Estimates, from a fitted model

# ML-estimated compression modulus [GPa]; ML-estimated heat conductivity [W m⁻¹ K⁻¹]; ML-estimated atomic volume [Å³ per atom]
NCl3, 6.8 1.6 25.0
Ag2Br10CuGdNa3, 21.2 0.42 28.5
Tm2MgGe2, 81 16 21.5
BeAs2, 71 22 19.03
CaMn2N2O8, 56 1.7 12.26
Mo2As, 209 13 15.34